- hexagonal LiI (lithium iodide) (P6₃mc, #186): ML-G0W0 with spin-orbit coupling predicted bandgap 6.72 eV
- cubic Cs₂LiAmI₆ (cesium lithium americium iodide) (Fm3̄m, #225): ML-hybrid DFT (HSE06) predicted bandgap 1.38 eV
- monoclinic Ca₃Mg₁₀ScAlAg₄Sb₁₂ (P2₁, #4): ML-hybrid DFT (HSE06) predicted bandgap 1.00 eV
- monoclinic LiMgGaP₂ (lithium magnesium gallium phosphide) (P2/m, #10): ML-hybrid DFT (HSE06) predicted bandgap 1.62 eV
- triclinic TiCr₃P₆Te₂O₂₄ (P1, #1): ML-hybrid DFT (HSE06) predicted bandgap 1.98 eV
- cubic Rb₂HgZnF₆ (rubidium mercury zinc fluoride) (Fm3̄m, #225): ML-hybrid DFT (HSE06) predicted bandgap 3.66 eV
- orthorhombic Sc-Rh-Ag-Au compound ScRhAgAu (Pmmm, #47): ML-hybrid DFT (HSE06) predicted bandgap 0.00 eV
- monoclinic Sc₃AsS₃ (Cm, #8): ML-hybrid DFT (HSE06) predicted bandgap 0.58 eV
- monoclinic Np₄Ta₄N₃O₂ (C2/m, #12): ML-hybrid DFT (HSE06) predicted bandgap 0.00 eV
- KLaC8O8 (P4/mcc): ML-hybrid DFT (HSE06) predicted bandgap 3.47 eV
- rhombohedral BaMgSbI (R3̄m, #166): ML-hybrid DFT (HSE06) predicted bandgap 1.98 eV
- monoclinic Ge₂SnTe₆ (C2/c, #15): ML-G0W0 with spin-orbit coupling predicted bandgap 0.79 eV
- Na5Ir4O12 (P-1): ML-hybrid DFT (HSE06) predicted bandgap 0.60 eV
- orthorhombic ZnWTeO₆ (P2₁2₁2, #18): ML-DD-RSH-CAM with spin-orbit coupling predicted bandgap 5.40 eV
- tetragonal AgInSe₂ (silver indium selenide) (P4̄m2, #115): ML-hybrid DFT (HSE06) predicted bandgap 0.73 eV
- tetragonal Ge₂SnSb₂ (P4/mbm, #127): ML-hybrid DFT (HSE06) predicted bandgap 0.00 eV